Machine-learning estimates, not calculations

Within ML-estimated HSE06, the Ga(i)-Be(i) associate in gallium(III) nitride is found to have a pair binding energy for (Be(i)-Ga(i))²⁺ formed from Be(i)²⁺ + Ga(i)¹⁺ + e⁻ (isolated defects minus complex) of 0.09 eV. The Li(i)-C(O) associate in ferroelectric orthorhombic hafnia was studied in estimated HSE06 (remark: shallow levels aren't counted), where its ε(1-/3-) − Ev equals 5.84 eV. Within ML-estimated HSE06, the vanadium interstitial adjacent to a carbon antisite on the silicon site in 4H-silicon carbide (remark: shallow levels aren't counted) is found to have an ε(1+/0) − Ev of 2.28 eV. Within ML-HSE06, the Cl(i)-Se(O) associate in α-aluminum oxide (R-3c) is found to have a pair binding energy for (Se(O)-Cl(i))¹⁻ formed from Se(O)⁰ + Cl(i)¹⁻ (isolated defects minus complex) of 0.54 eV.